ScAlN2 (100) (Pmc2_1) [wurtzite (11-20)]/Na2Te (110) (Fm-3m) junction / ML-r2SCAN+rVV10 (remark: this method failed a lab check) / work of separation 0.75 J/m2